Approximate values: calculated results with some random noise added.

Our approximate r²SCAN+rVV10 estimate of the work of separation for InAs(100) covered by Pt2Si(100) (remark: this method failed a lab check: work of separation) is 1.92 J/m².
We consider the Ir Σ11(113) grain boundary with H at interstitial site 1 and Cl substituted at the tight site, for which the approximate r2SCAN segregation energy per defect is about -1.68 eV.
Turning to amorphous Zr0.6La0.4O1.8 on Ga2AsSb (remark: a learned potential made the glass; this method failed its lab check), the approximate r²SCAN with hybrid band edges electron barrier amounts to about 2.45 eV.
Within approximate r2SCAN, the energy relative to the main interface site (in place of Ge, in the interior of Ge) for P_Ge or P_Si at the Si0.5Ge0.5/Ge(001) heterointerface (1.55 × 10¹⁴ atoms per square centimeter) (remark: the alloy is an ordered stand-in) comes to 0.2 eV.
This section concerns Ga on In's site next to a vacancy of In in bixbyite In2O3 (Ia-3) (remark: the host may rearrange around Ga_In–v_In(+1)), whose transition level above valence band (+1/0) in approximate r2SCAN is about 0.31 eV.
Note that the approximate r2SCAN lowest energy found relative to the nearest pair (charge +2, 3.61 Å apart) for the Cl_{C}-Sc_{Si} complex in 4H-carborundum (P63mc) is 1.13 eV.
With the approximate HSE06 (VASP, unrelaxed) functional, the shift of the electron barrier for the Ge-site Ga impurity in the amorphous overlayer of the Ti0.50(Si,Ge)0.50/Si0.5Ge0.5 contact (wide sample #3, site #15, neighbors Ti ×6, Ge ×1, Si ×1) works out to about 0.13 eV.
Applied to the Lu_{Hf}-S_{O} complex in monoclinic hafnium(IV) oxide (remark: a level of Lu_Hf–S_O may be missing), approximate HSE06 gives the binding energy (positive if they attract) (Lu_Hf(-1) + S_O(+2) → Lu_Hf–S_O(+1)) as about 0.75 eV.
